Estimates for ideal, clean interfaces

- Sn(100)/CoO-terminated PtCoO2(01−11) interface: ML-predicted r2SCAN+rVV10 (remark: this method has passed no lab check, and failed one on pairs that react) work of interfacial separation per unit area 1.93 J/m²
- I4/mcm Ta2B(101) on Pnma ThS2(001): ML-predicted r2SCAN+rVV10 (remark: this method failed a lab check: work of separation) interface separation energy 2.32 J/m²